## tetragonal SnBaB₂S₆ in P4₂, no. 77
ML-DFT-r2SCAN results
remark: without LO-TO splitting
highest optical phonon frequency at Γ: 822 cm^-1

## cubic hafnium dodecaboride (HfB₁₂) in Fm3̄m, no. 225
ML-DFT-r2SCAN results
direction-averaged coefficient of linear thermal expansion (CLTE) at 300 K: 5 ppm/K

## a-Al₃₆.₇Te₂.₈O₆₀.₆
ML-r2SCAN+rVV10 results
remark: a learned potential made the glass
Young's modulus: 154 GPa

## Fm3̄m NaCl(100)/Fm3̄m PbSe(110) heterojunction
ML-r2SCAN+rVV10 with HSE06 band edges results
valence band discontinuity ΔE_v (positive if higher in NaCl): -3.2 eV

## triclinic Pb₁₈H₃₈V₄O₈ in P1̄, no. 2
ML-r2SCAN+rVV10 results
electron effective mass m*: 0.8 m_e

## Ti2Cr3Ge4 in Cm
ML-DFT-r2SCAN results
estimated band-gap energy: 0.0 eV

## tetragonal GaIr₂Sc₃ in P4/mmm, no. 123, neutral Ga vacancy defect, Ga-rich
ML-DFT-r2SCAN results
E_f: 1.5 eV

## P4/mbm Nb₃Si₂(110)/P1̄ HfZrO₄(001) [baddeleyite (001)]
ML-r2SCAN+rVV10 results
remark: this method failed a lab check
work of separation W_sep: 2.2 J m⁻²